Surrogate-model predictions

surrogate HSE06 predicts that the first-neighbour pair formed by the Ti_Hf substitutional defect and one P atom in place of a host O atom in HfO2 in Pca21 has a Fermi-level-dependent binding energy at the conduction band's bottom of -0.07 eV.
ML-estimated r2SCAN gives vacancy-mediated Bi diffusion in SiC in P63mc (4H, on C's site, paired with a vacancy of C, charge -1) a migration barrier of 5.08 eV.